A fitted model's guesses for possibly hypothetical materials (not first-principles results)

ML-DFT (r2SCAN) run on Pt2ZnSi (space group P4/mmm) finished: predicted energy gap = 0.00 eV
ML-r²SCAN+U run on tetragonal Pt3MoCu3O10 (space group No. 119) finished: predicted energy gap = 0.00 eV
ML-DFT (r2SCAN) run on Rb6Si10O23 (space group Amm2) finished: predicted energy gap = 5.09 eV
ML-DFT (r2SCAN) run on orthorhombic CoZrLaSi2 (space group No. 71) finished: predicted energy gap = 0.00 eV
ML-DFT (r2SCAN) run on Ca13La2Mg11Zn12 (space group F-43m) finished: predicted energy gap = 0.00 eV
ML-r²SCAN+rVV10 run on Cd2Si2SbP3 (space group C2) finished: predicted energy gap = 1.23 eV
ML-DFT (r2SCAN) run on La2GaWN5 (space group P21/m) finished: predicted energy gap = 1.79 eV
ML-DFT (r2SCAN) run on orthorhombic Ga2BaGe (space group No. 63) finished: predicted energy gap = 0.00 eV